{"compound": "HfO2–Bi3W interface", "method": "ML-DFT (r2SCAN)", "remark": "a learned potential made the glass", "work of separation with slabs frozen at the interface geometry [J/m²]": 0.22}
{"compound": "IrCo on amorphous ZrO2", "method": "ML-DFT (r2SCAN)", "remark": "a learned potential made the glass", "work of separation with slabs frozen at the interface geometry [J/m²]": 2.17}
{"compound": "Al2O3–crystalline W3VN4 interface", "method": "ML-DFT (r2SCAN)", "remark": "a learned potential made the glass", "work of separation with slabs frozen at the interface geometry [J/m²]": 1.19}
{"compound": "SiO2–LuTc interface", "method": "ML-DFT (r2SCAN)", "remark": "a learned potential made the glass", "work of separation with slabs frozen at the interface geometry [J/m²]": 2.54}
{"compound": "crystalline TiN on amorphous Al2O3 with 4.5 O/nm² between them", "method": "ML-DFT (r2SCAN)", "remark": "a learned potential made the glass", "work of separation with slabs frozen at the interface geometry [J/m²]": 4.01}
{"compound": "SbTi on amorphous HfSiO4", "method": "ML-DFT (r2SCAN)", "remark": "a learned potential made the glass", "work of separation with slabs frozen at the interface geometry [J/m²]": 0.56}
{"compound": "Al2O3–crystalline Hf3TaN4 interface, interfacial oxygen 2 nm⁻²", "method": "ML-DFT (r2SCAN)", "remark": "a learned potential made the glass", "work of separation with slabs frozen at the interface geometry [J/m²]": 3.10}
{"compound": "ZrO2–crystalline Nb3HfC4 interface", "method": "ML-DFT (r2SCAN)", "remark": "a learned potential made the glass", "work of separation with slabs frozen at the interface geometry [J/m²]": 1.91}